Formula	Method	Remark	Electron barrier [eV]
Ti₀.₉Be₀.₁O₁.₉ on top of 4H-SiC	ML-r2SCAN with hybrid band edges	a learned potential made the glass; this method failed a lab check	-0.40
Tb₀.₈Pr₀.₂O₁.₅ on top of 4H-SiC	ML-r2SCAN with hybrid band edges	a learned potential made the glass; this method failed a lab check; 4f levels left out	-0.26
Al₀.₉Si₀.₁O₁.₅₅ on top of Si	ML-r2SCAN with hybrid band edges	a learned potential made the glass; this method failed a lab check	1.62
Ba₂P₂O₇ on top of MoTe₂ monolayer	ML-r2SCAN with hybrid band edges	a learned potential made the glass; this method failed a lab check	3.06
Zr₀.₇Ca₀.₃O₁.₇ on top of 4H-SiC	ML-r2SCAN with hybrid band edges	a learned potential made the glass; this method failed a lab check	0.31
Hf₀.₃Ti₀.₇O₂ on top of InGaAs₂	ML-r2SCAN with hybrid band edges	a learned potential made the glass; this method failed a lab check	1.66
amorphous Ga0.7Nb0.3O1.8 on GaN	ML-r2SCAN with hybrid band edges	a learned potential made the glass; this method failed a lab check	1.16
BN₀.₃₉O₀.₉₁ on top of AlGaAs₂	ML-r2SCAN with hybrid band edges	a learned potential made the glass; this method failed a lab check	3.07
amorphous Tb2Hf2O7 on GaN	ML-r2SCAN with hybrid band edges	a learned potential made the glass; this method failed a lab check; 4f levels left out	1.67
La₀.₈Sc₀.₂O₁.₀₉N₀.₂₇ on top of Si	ML-r2SCAN with hybrid band edges	a learned potential made the glass; this method failed a lab check	1.14
amorphous Sm0.8Ti0.2O1.16N0.29 on GaN	ML-r2SCAN with hybrid band edges	a learned potential made the glass; this method failed a lab check; 4f levels left out	1.14
La₀.₈Y₀.₂O₁.₅ on top of WS₂ monolayer	ML-r2SCAN with hybrid band edges	a learned potential made the glass; this method failed a lab check	3.43
Y₀.₆Ge₀.₄O₁.₂₄N₀.₃₁ on top of MoSe₂ monolayer	ML-r2SCAN with hybrid band edges	a learned potential made the glass; this method failed a lab check	1.99
Al₀.₈Y₀.₂O₁.₅ on top of GaN	ML-r2SCAN with hybrid band edges	a learned potential made the glass; this method failed a lab check	2.26
amorphous Zr0.9Ba0.1Se1.9 on GaN	ML-r2SCAN with hybrid band edges	a learned potential made the glass; this method failed a lab check	0.81
Zr₀.₉In₀.₁O₁.₉₅ on top of GaN	ML-r2SCAN with hybrid band edges	a learned potential made the glass; this method failed a lab check	0.99
amorphous Al1O0.33P0.78 on InP	ML-r2SCAN with hybrid band edges	a learned potential made the glass; this method failed a lab check	1.62
LaBN₂ on top of GaN	ML-r2SCAN with hybrid band edges	a learned potential made the glass; this method failed a lab check	0.88
Si₀.₆Hf₀.₄O₁.₇₁N₀.₁₉ on top of GaN	ML-r2SCAN with hybrid band edges	a learned potential made the glass; this method failed a lab check	2.93
Be₀.₈Hf₀.₂O₁.₂ on top of Si	ML-r2SCAN with hybrid band edges	a learned potential made the glass; this method failed a lab check	2.24
La₀.₈Ga₀.₂O₁.₅ on top of InAs	ML-r2SCAN with hybrid band edges	a learned potential made the glass; this method failed a lab check	3.24
LaN₀.₁₄O₁.₂₉ on top of Si	ML-r2SCAN with hybrid band edges	a learned potential made the glass; this method failed a lab check	1.31
Al₀.₇Zn₀.₃O₁.₃₅ on top of SiGe₃	ML-r2SCAN with hybrid band edges	a learned potential made the glass; this method failed a lab check	1.57
Sc₀.₆Sr₀.₄O₁.₃ on top of InAs	ML-r2SCAN with hybrid band edges	a learned potential made the glass; this method failed a lab check	3.26
Ta₀.₈Zr₀.₂O₂.₄ on top of SiGe	ML-r2SCAN with hybrid band edges	a learned potential made the glass; this method failed a lab check	1.04
Al₀.₅Zr₀.₅O₁.₅N₀.₁₇ on top of InAlAs₂	ML-r2SCAN with hybrid band edges	a learned potential made the glass; this method failed a lab check	1.49
Lu₀.₇Sn₀.₃O₁.₆₅ on top of GaN	ML-r2SCAN with hybrid band edges	a learned potential made the glass; this method failed a lab check	0.20
amorphous P0.7La0.3O2.2 on InAlAs2	ML-r2SCAN with hybrid band edges	a learned potential made the glass; this method failed a lab check	3.50
V₀.₉Al₀.₁O₂.₄ on top of 4H-SiC	ML-r2SCAN with hybrid band edges	a learned potential made the glass; this method failed a lab check	-0.13
La₂O₃ on top of SiGe	ML-r2SCAN with hybrid band edges	a learned potential made the glass; this method failed a lab check	2.15
TbAs₀.₁₄O₁.₂₉ on top of MoS₂ monolayer	ML-r2SCAN with hybrid band edges	a learned potential made the glass; this method failed a lab check; 4f levels left out	2.95
BScO₃ on top of GaN	ML-r2SCAN with hybrid band edges	a learned potential made the glass; this method failed a lab check	2.92